Sr2Be4Ge6Sb3As3P6 (Pm), Be migration by the interstitial mechanism, charge: 2, path: the easiest | ML-r²SCAN on a learned potential's paths | diffusion energy barrier: 0.5 eV
Cs2Be3S6 (Pcca), (100) surface | ML-DFT (r2SCAN) | ionization potential (IP): 4.3 eV